Neural-network predictions.

With ML-r²SCAN with HSE06 band edges, we obtain for the Li_Mg defect in MgTe (Pnma) (at the chemical potential limit most favorable to the defect) (remark: further charges may be stable) a defect formation energy at mid-gap of 0.0 eV.
Calculations on SrWO₄ (112) deposited on GaP (110) with ML-r²SCAN+rVV10 (remark: this method failed a lab check) yield a work of separation per unit area of 0.8 J/m^2.
With ML-HSE06 on a learned potential's paths, we obtain for Ni migration by the interstitial mechanism in NiB4 (Pnma) (path: the easiest) an Em of 0.9 eV.
With ML-r²SCAN+rVV10, we obtain for amorphous Ag24Se76 (remark: a learned potential made the glass) a modulus of elasticity of 25 GPa.